1. HfTe2(0001)/MgSb2O6(100): ML-r2SCAN+rVV10 (remark: this method failed a lab check) work of separation per unit area 0.29 J m⁻²
2. amorphous Y2O3/InGaSb2: ML-r2SCAN with hybrid band edges (remark: a learned potential made the glass; this method failed a lab check) conduction band offset (barrier for electrons) 2.63 eV
3. barium molybdenum oxide BaMo2O6 (C2/m, #12): ML-DFT-HSE06 optical permittivity ε_opt 4.24
4. amorphous Sr19.2Si14.1Mg12.3O43.5N10.9: ML-DFT-r2SCAN (remark: a learned potential made the glass) formation energy E_f -2.64 eV/atom
5. calcium hafnium tin oxide Ca4Hf3SnO12 (P-1, #2), Sn-on-Hf antisite defect (SnHf), in the growth limit that most favours this defect: ML-r2SCAN with HSE06 band edges (remark: further charges may be stable) defect formation energy at mid-gap 0.09 eV
6. amorphous Zr-La-Ge-B-O (cation ratio Zr:La:Ge:B = 36:25:20:19): ML-DFT-r2SCAN (remark: a learned potential made the glass) εs 16.7
7. BMg2O5Tl (C2/m, #12): ML-DFT-HSE06 estimated bandgap 2.95 eV
8. aluminum zirconium oxide Al7ZrO12 (R3, #146): ML-r2SCAN+U heat of formation -3.33 eV/atom
9. Cu2As/ZnO(0001) Schottky contact: ML-DFT-r2SCAN interface energy per unit area 0.90 J m⁻²
10. ZnBe2O3 (Cc), interstitial O, in the growth that favours it most: ML-r2SCAN with HSE06 band edges (remark: further charges may be stable) defect formation energy at mid-gap 3.78 eV
11. Ge/Si1−xGex (x = 0.21875) heterojunction (substrate: Si0.96875Sn0.03125(001)): ML-HSE06 + spin-orbit coupling (remark: this method failed a lab check) valence-band offset (Ge minus Si0.78125Ge0.21875) 0.84 eV
12. amorphous B15.6Si14.8Al11.8O31.8N26: ML-r2SCAN+rVV10 (remark: a learned potential made the glass) elastic modulus 129 GPa